ML-HSE06 with spin–orbit coupling predicts that In0.3125Ga0.6875As0.75Sb0.25/Al0.4375Ga0.5625As0.25Sb0.75 on In0.6875Ga0.3125P(001) (remark: this method failed a lab check) has a barrier height for electrons going from In0.3125Ga0.6875As0.75Sb0.25 to Al0.4375Ga0.5625As0.25Sb0.75 of 0.58 eV. ML-HSE06 with spin–orbit coupling gives the junction between Al0.6875Ga0.3125As0.5625P0.4375 and AlAs1−xPx (x = 0.8125) grown on GaP(001) (remark: this method failed a lab check) a barrier height for electrons going from Al0.6875Ga0.3125As0.5625P0.4375 to AlAs0.1875P0.8125 of -0.23 eV. ML-HSE06 with spin–orbit coupling gives the junction between InxAl1−xAs (x = 0.1875) and Zn0.875Cd0.125S0.0625Se0.9375 grown on GaAs(001) (remark: this method failed a lab check) a barrier height for electrons going from In0.1875Al0.8125As to Zn0.875Cd0.125S0.0625Se0.9375 of -0.29 eV. ML-HSE06 with spin–orbit coupling gives the junction between In0.125Ga0.875As0.8125P0.1875 and InAs1−xPx (x = 0.625) grown on In0.5Al0.5P(001) (remark: this method failed a lab check) a barrier height for electrons going from In0.125Ga0.875As0.8125P0.1875 to InAs0.375P0.625 of -0.24 eV. ML-HSE06 with spin–orbit coupling predicts that the junction between In0.125Ga0.875As0.1875Sb0.8125 and AlxGa1−xSb (x = 0.375) grown on In0.125Al0.875Sb(001) (remark: this method failed a lab check) has a barrier height for electrons going from In0.125Ga0.875As0.1875Sb0.8125 to Al0.375Ga0.625Sb of 0.60 eV. ML-HSE06 with spin–orbit coupling predicts that the junction between AlxGa1−xAs (x = 0.5) and InxGa1−xP (x = 0.6875) grown on GaAs(001) (remark: this method failed a lab check) has a barrier height for electrons going from Al0.5Ga0.5As to In0.6875Ga0.3125P of -0.42 eV. ML-HSE06 with spin–orbit coupling predicts that the junction between Al0.5625Ga0.4375As0.4375P0.5625 and AlAs1−xPx (x = 0.375) grown on GaP0.9375Sb0.0625(001) (remark: this method failed a lab check) has a barrier height for electrons going from Al0.5625Ga0.4375As0.4375P0.5625 to AlAs0.625P0.375 of -0.24 eV. ML-HSE06 with spin–orbit coupling predicts that the junction between Zn0.125Mg0.875S0.6875Se0.3125 and In0.375Al0.625As0.75P0.25 grown on Ge(110) (remark: this method failed a lab check) has a barrier height for electrons going from Zn0.125Mg0.875S0.6875Se0.3125 to In0.375Al0.625As0.75P0.25 of -0.20 eV. ML-HSE06 with spin–orbit coupling predicts that Zn0.0625Cd0.9375Te/Zn0.3125Mg0.6875Te on MgSe0.1875Te0.8125(110) (remark: this method failed a lab check) has a barrier height for electrons going from Zn0.0625Cd0.9375Te to Zn0.3125Mg0.6875Te of 0.67 eV. ML-HSE06 with spin–orbit coupling gives the junction between InAs1−xPx (x = 0.375) and ZnxMg1−xSe (x = 0.0625) grown on Zn0.4375Cd0.5625Se(001) (remark: this method failed a lab check) a barrier height for electrons going from InAs0.625P0.375 to Zn0.0625Mg0.9375Se of 1.02 eV. ML-HSE06 with spin–orbit coupling gives the junction between GaN and GaAs grown on GaAs(001) (remark: this method failed a lab check) a barrier height for electrons going from GaN to GaAs of -0.11 eV. ML-HSE06 with spin–orbit coupling gives In0.625Al0.375As0.6875P0.3125/GaAs0.875Sb0.125 on In0.5Ga0.5As(001) (remark: this method failed a lab check) a barrier height for electrons going from In0.625Al0.375As0.6875P0.3125 to GaAs0.875Sb0.125 of -0.28 eV. ML-HSE06 with spin–orbit coupling gives Al0.6875Ga0.3125Sb/In0.8125Ga0.1875As0.4375Sb0.5625 on In0.75Al0.25As(001) (remark: this method failed a lab check) a barrier height for electrons going from Al0.6875Ga0.3125Sb to In0.8125Ga0.1875As0.4375Sb0.5625 of -0.87 eV. ML-HSE06 with spin–orbit coupling gives the junction between Hg0.25Mg0.75S0.375Se0.3125Te0.3125 and InAs grown on InP(001) (remark: this method failed a lab check) a barrier height for electrons going from Hg0.25Mg0.75S0.375Se0.3125Te0.3125 to InAs of -0.65 eV. ML-HSE06 with spin–orbit coupling gives the junction between MgS1−xSex (x = 0.375) and GaAs1−xSbx (x = 0.4375) grown on GaAs(110) (remark: this method failed a lab check) a barrier height for electrons going from MgS0.625Se0.375 to GaAs0.5625Sb0.4375 of -0.35 eV. ML-HSE06 with spin–orbit coupling predicts that the junction between InxGa1−xSb (x = 0.1875) and ZnxCd1−xSe (x = 0.0625) grown on GaSb(110) (remark: this method failed a lab check) has a barrier height for electrons going from In0.1875Ga0.8125Sb to Zn0.0625Cd0.9375Se of -0.59 eV. ML-HSE06 with spin–orbit coupling gives the junction between ZnS1−xTex (x = 0.5625) and In0.5Al0.5As0.75Sb0.25 grown on ZnSe(110) (remark: this method failed a lab check) a barrier height for electrons going from ZnS0.4375Te0.5625 to In0.5Al0.5As0.75Sb0.25 of -0.49 eV. ML-HSE06 with spin–orbit coupling predicts that In0.5625Ga0.4375Sb/InSb on In0.625Ga0.375As(001) (remark: this method failed a lab check) has a barrier height for electrons going from In0.5625Ga0.4375Sb to InSb of -0.17 eV. ML-HSE06 with spin–orbit coupling gives the junction between AlAs1−xSbx (x = 0.4375) and InAs1−xSbx (x = 0.1875) grown on InP(110) (remark: this method failed a lab check) a barrier height for electrons going from AlAs0.5625Sb0.4375 to InAs0.8125Sb0.1875 of -0.91 eV. ML-HSE06 with spin–orbit coupling predicts that the junction between GaAs1−xSbx (x = 0.9375) and InxAl1−xAs (x = 0.875) grown on InP(001) (remark: this method failed a lab check) has a barrier height for electrons going from GaAs0.0625Sb0.9375 to In0.875Al0.125As of -0.82 eV. ML-HSE06 with spin–orbit coupling gives the junction between AlAs1−xSbx (x = 0.6875) and GaAs1−xSbx (x = 0.1875) grown on Si0.6875Ge0.3125(001) (remark: this method failed a lab check) a barrier height for electrons going from AlAs0.3125Sb0.6875 to GaAs0.8125Sb0.1875 of 0.16 eV. ML-HSE06 with spin–orbit coupling gives Si0.09375Ge0.90625/Al0.6875Ga0.3125As on InP(110) (remark: this method failed a lab check) a barrier height for electrons going from Si0.09375Ge0.90625 to Al0.6875Ga0.3125As of 0.65 eV. ML-HSE06 with spin–orbit coupling gives Zn0.25Cd0.75Te/Cd0.8125Mg0.1875Te on CdTe(001) (remark: this method failed a lab check) a barrier height for electrons going from Zn0.25Cd0.75Te to Cd0.8125Mg0.1875Te of 0.09 eV. ML-HSE06 with spin–orbit coupling predicts that the junction between In0.9375Al0.0625As0.5625P0.4375 and In0.375Al0.3125Ga0.3125As grown on InP(001) (remark: this method failed a lab check) has a barrier height for electrons going from In0.9375Al0.0625As0.5625P0.4375 to In0.375Al0.3125Ga0.3125As of 0.22 eV.